{"compound": "Cr2MnO5(1 1 0) surface", "space_group": "C2/c, #15", "system": "from the bulk band edges", "method": "ML-DFT-HSE06", "IP [eV]": 6.66}
{"compound": "HgZn4Se5", "space_group": "I-4m2", "method": "ML-G0W0 with spin-orbit coupling", "estimated energy gap [eV]": 1.69}
{"compound": "BaLaAgSeS2", "space_group": "Cmcm", "system": "(110) surface, from the bulk band edges", "method": "ML-DFT-HSE06", "IP [eV]": 5.56}
{"compound": "BrLa12O20", "space_group": "I23", "method": "ML-DFT-PBEsol", "incompressibility [GPa]": 105}
{"compound": "Mn4CaO5", "space_group": "P-1, #2", "method": "ML-DFT-r2SCAN", "estimated energy gap [eV]": 1.74}
{"compound": "NbCsB2O6", "space_group": "Pmn2_1, #31", "system": "W-for-Nb substitution (W(Nb)), in the growth that favours it most", "method": "ML-r²SCAN with HSE06 band edges", "remark": "further charges may be stable", "defect formation energy at mid-gap [eV]": -1.23}
{"compound": "AlInHgS4", "space_group": "C2/c", "method": "ML-DFT-r2SCAN", "ion-clamped dielectric constant (r²SCAN)": 6.20}
{"compound": "TmSc3O6", "space_group": "Pcca", "system": "(101) surface, from the bulk band edges", "method": "ML-DFT-HSE06", "remark": "4f levels left out", "IP [eV]": 6.94}